Predictions of a model fitted to DFT for materials that may not exist (not first-principles results)

formula  space group  case  functional  remark  E(+1/0) - E$_{VBM}$ [eV]
La$_3$SbO$_3$  C2/m, no. 12  F$_\text{O}$ center  ML-HSE06  further charges may be stable  0.64
ZnMg$_3$O$_4$  P4/mmm, no. 123  I$_\text{O}$ center  ML-r2SCAN with HSE06 band edges  further charges may be stable  4.37
ZrHf$_3$O$_8$  I-42m, no. 121  vanadium incorporated on the Zr sublattice  ML-r2SCAN with HSE06 band edges  further charges may be stable  2.68
Be$_2$MgS$_3$  Cc, no. 9  Al$_\text{Mg}$ center  ML-HSE06  further charges may be stable  3.90
CaSc2Se4  Fmm2  interstitial Ca  ML-HSE06  further charges may be stable  1.72
Be3N2  R3m  Pt on Be's site  ML-HSE06  further charges may be stable  1.38
In$_2$Cu$_2$Te$_3$S  C2, no. 5  Co$_\text{Cu}$ center  ML-DD-RSH-CAM  further charges may be stable  1.26
Sn$_2$NiS$_5$  Cmcm, no. 63  Sn$_\text{Ni}$ center  ML-DD-RSH-CAM  further charges may be stable  1.31
Ba$_2$Si$_2$Te  Fd-3m, no. 227  P$_\text{Ba}$ center  ML-HSE06  further charges may be stable  0.98
ZrCuAgS$_3$  Pnma, no. 62  Nb$_\text{Zr}$ center  ML-r2SCAN with HSE06 band edges  further charges may be stable  0.71
hexagonal SmZn3P3  P6_3/mmc  P interstitial  ML-HSE06  further charges may be stable; 4f levels left out  0.35
TaCoSr$_2$O$_6$  Fm-3m, no. 225  F$_\text{O}$ center  ML-r2SCAN with HSE06 band edges  further charges may be stable  2.80
Ca2SiO4  Pnma  Li on Ca's site  ML-DD-RSH-CAM  further charges may be stable  1.36
TiO$_2$ (titanium(IV) oxide)  C2/m, no. 12  Br$_\text{O}$ center  ML-r2SCAN with HSE06 band edges  further charges may be stable  3.96
SnNiP$_{14}$  Pnma, no. 62  Si$_\text{P}$ center  ML-r2SCAN with HSE06 band edges  further charges may be stable  0.28
In3GaO6  Ia-3  O vacancy  ML-r2SCAN with HSE06 band edges  further charges may be stable  2.63
HfCaSe$_3$  Pnma, no. 62  Ga$_\text{Hf}$ center  ML-HSE06  further charges may be stable  0.12
MgO (magnesium monoxide)  -  Co$_\text{Mg}$ center  ML-r2SCAN with HSE06 band edges  further charges may be stable  2.10
SrY2O4  Pnma  Er on Y's site  ML-DD-RSH-CAM  further charges may be stable; 4f levels left out  1.34
SrRh2Se4  Pmmn  Br on Se's site  ML-HSE06  further charges may be stable  1.01
SrCN$_2$ (strontium carbodiimide)  R-3m, no. 166  N$_\text{i}$ center  ML-DD-RSH-CAM  further charges may be stable  2.07
SnSb2  I4122  Zr on Sb's site  ML-r2SCAN with HSE06 band edges  further charges may be stable  0.32
ZnBa$_2$P$_2$  Ibam, no. 72  V$_\text{P}$ center  ML-DD-RSH-CAM  further charges may be stable  1.35
Ir$_3$InS$_6$  I4$_1$/amd, no. 141  In$_\text{S}$ center  ML-HSE06  further charges may be stable  0.81
WY$_2$N$_4$  P2$_1$/c, no. 14  W$_\text{i}$ center  ML-HSE06  further charges may be stable  2.44
LaGaO3  Pnma  interstitial O  ML-r2SCAN with HSE06 band edges  further charges may be stable  0.84
AuPS$_4$  P-1, no. 2  Np$_\text{Au}$ center  ML-r2SCAN+rVV10 with HSE06 band edges  further charges may be stable  0.65
Ba$_5$Sb$_4$  Cmce, no. 64  Se$_\text{Sb}$ center  ML-HSE06  further charges may be stable  0.41
CaBa$_3$As$_2$O  Pc, no. 7  C$_\text{O}$ center  ML-r2SCAN with HSE06 band edges  further charges may be stable  0.55
CdHgMg$_2$Se$_4$  I-42m, no. 121  Cr$_\text{Mg}$ center  ML-HSE06  further charges may be stable  0.69
Sn$_2$RuNiNb$_2$  I-42d, no. 122  As$_\text{Sn}$ center  ML-r2SCAN with HSE06 band edges  further charges may be stable  0.56
BaGeSiS$_4$  P2$_1$/m, no. 11  Al$_\text{Ge}$ center  ML-r2SCAN+rVV10 with HSE06 band edges  further charges may be stable  2.16